Estimated by a model fitted to DFT

We ran surrogate r2SCAN+rVV10 on C2/m CuAl(001) on Fm-3m Rb2O(110) (remark: this method failed a lab check: work of separation) and found that its work of separation per unit area is 1.3 J/m^2.
When the tetragonal V₃B₂(201)/cubic ScAl₃(110) interface is calculated with surrogate r2SCAN+rVV10, the work of separation per unit area is 3.6 J/m^2.
We ran surrogate r2SCAN+rVV10 on the tetragonal Nb₃Si₂(110)/tetragonal Y₂BiO₂(101) interface and found that its work of separation per unit area is 2.1 J/m^2.
When the tetragonal Ag₂BaGeS₄(001)/cubic CdTe(110) interface is calculated with surrogate r2SCAN+rVV10, the work of separation per unit area is 0.4 J/m^2.
We ran surrogate r2SCAN+rVV10 on the rhombohedral Zr₃O(0001)/TiSi₂(001) [Fddd] interface and found that its work of separation per unit area is 4 J/m^2.
When the CuAu-type NbIr(101)/trigonal MgBr₂(0001) interface is calculated with surrogate r2SCAN+rVV10 (remark: this method failed a lab check: work of separation), the work of separation per unit area is 0.4 J/m^2.
We ran surrogate r2SCAN+rVV10 on the hexagonal MoP(101̄1)/hexagonal ZnO(101̄0) interface (remark: this method failed a lab check: work of separation) and found that its work of separation per unit area is 1.8 J/m^2.
We ran surrogate r2SCAN+rVV10 on the orthorhombic NdBO₃(011)/rhombohedral Al₄C₃(0001) interface and found that its work of separation per unit area is 1.2 J/m^2.
When the TaN(112̄0) [P6̄m2]/tetragonal SnO₂(110) interface is calculated with surrogate r2SCAN+rVV10 (remark: this method failed a lab check: work of separation), the work of separation per unit area is 2.7 J/m^2.
When the triclinic In₄Sn₃O₁₂(011̄)/hexagonal Sc₂O₂S(0001) interface is calculated with surrogate r2SCAN+rVV10, the work of separation per unit area is 2 J/m^2.
We ran surrogate r2SCAN+rVV10 on the rhombohedral MgAl₂Se₄(0001)/rhombohedral YOF(0001) interface and found that its work of separation per unit area is 0.3 J/m^2.
We ran surrogate r2SCAN+rVV10 on the cubic SrS(100)/orthorhombic SrSi₆N₈(100) interface and found that its work of separation per unit area is 0.7 J/m^2.
We ran surrogate r2SCAN+rVV10 on P3221 SiO2(01-11) on Fddd RuAl2(111) and found that its work of separation per unit area is 2.4 J/m^2.
We ran surrogate r2SCAN+rVV10 on the CuAu-type NbIr(101)/monoclinic MoTe₂(001) interface and found that its work of separation per unit area is 1.5 J/m^2.
When Pnma ZrPtGe(001) on Cmcm CaAg(001) is calculated with surrogate r2SCAN+rVV10, the work of separation per unit area is 2.3 J/m^2.
We ran surrogate r2SCAN+rVV10 on the cubic TiN(100)/rhombohedral RbHoSe₂(101̄4) interface (remark: this method failed a lab check: work of separation) and found that its work of separation per unit area is 0.7 J/m^2.
We ran surrogate r2SCAN+rVV10 on the MgCu2-type HfMo₂(100)/defect chalcopyrite ZnIn₂Se₄(001) interface (remark: this method failed a lab check: work of separation) and found that its work of separation per unit area is 3.1 J/m^2.
We ran surrogate r2SCAN+rVV10 on the orthorhombic Zr₃AlN(021)/tetragonal Cu₂CdSiTe₄(001) interface (remark: this method failed a lab check: work of separation) and found that its work of separation per unit area is 2 J/m^2.
We ran surrogate r2SCAN+rVV10 on Pmn21 WTe2(001) on P63/mmc Zr2InN(0001) and found that its work of separation per unit area is 1.6 J/m^2.
We ran surrogate r2SCAN+rVV10 on the B2 TbZn(111)/tetragonal Nb₃B₂(110) interface and found that its work of separation per unit area is 3.7 J/m^2.
We ran surrogate r2SCAN+rVV10 on the hexagonal Mg(101̄0)/face-centered cubic Pt(111) interface and found that its work of separation per unit area is 3.7 J/m^2.
We ran surrogate r2SCAN+rVV10 on the body-centered cubic Li(111)/cubic FeNi₃(100) interface and found that its work of separation per unit area is 2.7 J/m^2.
When the face-centered cubic Pd(111)/SnSe(100) [Pnma] interface is calculated with surrogate r2SCAN+rVV10 (remark: this method failed a lab check: work of separation), the work of separation per unit area is 1.8 J/m^2.
We ran surrogate r2SCAN+rVV10 on P63/mmc Ti3Al(20-21) on Imm2 Cu2GeTe3(010) and found that its work of separation per unit area is 2.3 J/m^2.
We ran surrogate r2SCAN+rVV10 on RuAl(110) in contact with PtSi(111) (remark: this method has passed no lab check, and failed one on pairs that react) and found that its interface separation energy is 3.6 J/m^2.
We ran surrogate r2SCAN+rVV10 on Re(0001) in contact with RuO₂(100) (remark: this method has passed no lab check, and failed one on pairs that react) and found that its interface separation energy is 3.7 J/m^2.
We ran surrogate r2SCAN+rVV10 on CuZn(110) in contact with RuB₂(210) (remark: this method has passed no lab check, and failed one on pairs that react) and found that its interface separation energy is 2.9 J/m^2.
When the MgCu2-type NdPt₂(110)/cubic LaAlO₃(110) interface is calculated with surrogate r2SCAN+rVV10 (remark: this method failed a lab check: work of separation), the work of separation per unit area is 1.7 J/m^2.
We ran surrogate r2SCAN+rVV10 on R-3m Ba2NF(10-14) on Pm-3m SrTiO3(110) and found that its work of separation per unit area is 1.1 J/m^2.
We ran surrogate r2SCAN+rVV10 on Pnma NiSi(111) on P63/mmc Zr2InN(0001) and found that its work of separation per unit area is 4.5 J/m^2.
We ran surrogate r2SCAN+rVV10 on P63/mmc AuSn(10-10) on Pnma GeS(100) (remark: this method failed a lab check: work of separation) and found that its work of separation per unit area is 0.5 J/m^2.
When Ni(111) in contact with ReB₂(112̄0) is calculated with surrogate r2SCAN+rVV10 (remark: this method has passed no lab check, and failed one on pairs that react), the interface separation energy is 4.8 J/m^2.